Machine-learning estimates, not calculations

Task: estimate the ML-r²SCAN+rVV10 result for Pm-3m PrMg(100) on Pm-3m SmRh(100).
Answer: work of separation 3.13 J/m²

Q: What does ML-r²SCAN+rVV10 give for a trigonal TiTe2 (0001)/rhombohedral ZnPdF6 (0001) stack (remark: this method failed a lab check: work of separation)?
A: The work of separation is 0.54 J/m².

Q: What does ML-r²SCAN+rVV10 give for Ga(010) on Ta2Si(101) (CuAl2 structure) (remark: this method has passed no lab check, and failed one on pairs that react)?
A: The work of separation is 3.06 J/m².

Q: What does ML-r²SCAN+rVV10 give for a monoclinic CuAl (001)/tetragonal Ni2B (110) stack?
A: The work of separation is 4.15 J/m².

Q: What does ML-r²SCAN+rVV10 give for Pm-3m LaSn3(100) on I-4 ZnGa2S4(100) (remark: this method failed a lab check: work of separation)?
A: The work of separation is 1.09 J/m².

Task: estimate the ML-r²SCAN+rVV10 result for a trigonal ZrTe2 (0001)/tetragonal Ti5Si4 (100) stack.
Answer: work of separation 1.46 J/m²

Q: What does ML-r²SCAN+rVV10 give for a cubic LuRh2 (110)/fcc Ag (110) stack?
A: The work of separation is 3.09 J/m².

Q: What does ML-r²SCAN+rVV10 give for P63/mmc Ru(10-11) on Cc Cu2SiS3(010) (remark: this method failed a lab check: work of separation)?
A: The work of separation is 2.65 J/m².

Q: What does ML-r²SCAN+rVV10 give for an α-Pt2Si (100)/orthorhombic YCuS2 (100) stack (remark: this method failed a lab check: work of separation)?
A: The work of separation is 1.48 J/m².

Task: estimate the ML-r²SCAN+rVV10 result for Cmce Ga(001) on I4/mmm MoSi2(001).
Answer: work of separation 1.78 J/m²

Task: estimate the ML-r²SCAN+rVV10 result for a film of Al (001) on K-terminated cubic perovskite-type KMgF3 (001) (remark: this method failed a lab check: a work of adhesion's change between two substrates).
Answer: work of separation 0.25 J/m²

Q: What does ML-r²SCAN+rVV10 give for P-4m2 HgCdTe2(100) [zincblende (110)] on F-43m BeS(100)?
A: The work of separation is 0.5 J/m².

Task: estimate the ML-r²SCAN+rVV10 result for a tetragonal TaTe4 (110)/fcc Cu (111) stack.
Answer: work of separation 1.12 J/m²

Task: estimate the ML-r²SCAN+rVV10 result for an orthorhombic Sr2In2O5 (100)/cubic InP (110) stack.
Answer: work of separation 2.13 J/m²

Q: What does ML-r²SCAN+rVV10 give for Fm-3m SrS(100) on Fddd SrN6(001)?
A: The work of separation is 0.36 J/m².

Task: estimate the ML-r²SCAN+rVV10 result for Fm-3m Al(111) on Cmc21 Mg2PN3(100) (remark: this method failed a lab check: work of separation).
Answer: work of separation 1.38 J/m²

Task: estimate the ML-r²SCAN+rVV10 result for a film of AgMg (110) on CuAl2-type Ta2Si (112) (remark: this method has passed no lab check, and failed one on pairs that react).
Answer: work of separation 2.34 J/m²

Task: estimate the ML-r²SCAN+rVV10 result for a L21 Co2FeAl (110)/monoclinic Ta2Se3 (10-1) stack.
Answer: work of separation 1.44 J/m²

Task: estimate the ML-r²SCAN+rVV10 result for a tetragonal Hf3Te2 (001)/tetragonal Hf2Ge (101) stack.
Answer: work of separation 0.99 J/m²

Q: What does ML-r²SCAN+rVV10 give for a CsCl-type SmRh (110)/cubic LaCd (100) stack?
A: The work of separation is 2.25 J/m².

Task: estimate the ML-r²SCAN+rVV10 result for P-3m1 Ti2O(10-10) on P-3m1 SnS2(0001) (remark: this method failed a lab check: work of separation).
Answer: work of separation 4.44 J/m²

Q: What does ML-r²SCAN+rVV10 give for a rhombohedral RbLuS2 (10-11)/γ-Li3PO4 (100) stack?
A: The work of separation is 0.33 J/m².

Q: What does ML-r²SCAN+rVV10 give for a fluorite CaF2 (110)/CaFe2O4-type SrIn2O4 (001) stack?
A: The work of separation is 1.13 J/m².

Q: What does ML-r²SCAN+rVV10 give for a cubic PdCu3 (110)/cubic Mo3Ga (100) stack?
A: The work of separation is 4.25 J/m².